To the reader: each result here is what a machine-learned model estimates the named functional would give, not a calculation or measurement. Some random noise has been added.

ML-HSE06 | Al at an interstitial site and one Al atom in an interstitial position in adjacent positions in the rhombohedral LaAlO3 lattice | association energy (energy released on pairing, with all species neutral) | 0.27 eV
Our ML-HSE06 estimate of the defect-pair binding energy for the nearest-neighbour pair of an interstitial N atom and interstitial O in wurtzite ZnO (remark: all defects neutral) is 3.13 eV.
Q: What is the ML-HSE06 neutral-state binding energy for an interstitial Au atom captured by a vacant C site in 3C-SiC? A: 7.45 eV.
For the 1NN complex of As occupying one O site with N at an interstitial site in β-Ga2O3, the binding energy (separated minus paired, all defects neutral) at the ML-HSE06 level of theory is 1.6 eV.
If ML-HSE06 is used for Co at an interstitial site paired with interstitial Hf at nearest-neighbour distance in zinc-blende CdTe, the resulting binding energy (drop in energy from two distant neutral defects to one neutral pair) is 2.5 eV.
The ML-HSE06 pair dissociation energy (energy needed to split the neutral pair into isolated neutral defects) for a pair of adjacent defects in InP (F-43m) comprising one Zr atom in an interstitial position and Fe on the In sublattice is about 1.8 eV.
The predicted pair binding energy (energy of the isolated neutral defects minus that of the neutral pair) for the Se_O substitutional defect with a single Co interstitial as its nearest neighbour in rutile TiO2, using ML-HSE06, is 0.28 eV.
The ML-HSE06 pair binding energy (energy of the isolated neutral defects minus that of the neutral pair) for a single Se atom replacing P and a single Nb atom replacing Ga in adjacent positions in the GaP (F-43m) lattice is 0.7 eV.
We consider substitutional B on the Si site directly beside S at an interstitial site in HfSiO4, for which the ML-HSE06 pair binding energy (neutral charge states, negative if unbound) is 2.93 eV.
Density functional theory with ML-HSE06 puts the pair binding strength (energy by which the neutral pair lies below its separate neutral constituents) for one Sc atom in place of a host Zn atom as a nearest neighbour of an interstitial vanadium atom in zinc-blende ZnS at about 1.27 eV.
The ML-HSE06 result for the neutral-pair binding energy (positive when the pair is more stable than its separate neutral parts) of one Cl atom in an interstitial position adjacent to the Hf-on-Ti substitution in tetragonal SrTiO3 is 0.88 eV.
Within the ML-HSE06 approximation, the neutral-pair binding energy for a complex of Ru at a site normally held by Al and a single Zn atom replacing La at nearest-neighbour separation in rhombohedral LaAlO3 takes the value 0.0 eV.
